Rough figures, taken from calculations and perturbed at random

Crystal, Space group, System, Theory, Remark, Result
4H-SiC, P63mc, F on C's site next to Ga on Si's site, approximate HSE06, -, binding energy (positive if they attract) (F_C(+1) + Ga_Si(-1) → F_C–Ga_Si(0)) 0.94 eV
monoclinic HfO2, P21/c, Mg on Hf's site next to Ta on Hf's site, approximate HSE06, the host may rearrange around Mg_Hf–Ta_Hf(+1); the host may rearrange around Mg_Hf(+2), binding energy (positive if they attract) (Fermi level at the host's own trapped hole's level) -0.69 eV
α-quartz O2Si, -, hydrogen interstitial next to zirconium on the silicon site, approximate HSE06, -, binding energy (positive if they attract) (Zr_Si(0) + H_i(-1) → Zr_Si–H_i(-1)) 0.47 eV